# A fitted model's guesses

With ML-DFT-r2SCAN, we obtain for the AgCaO2 (10-11) surface (space group P63/mmc, no. 194) a surface energy of 0.77 J/m².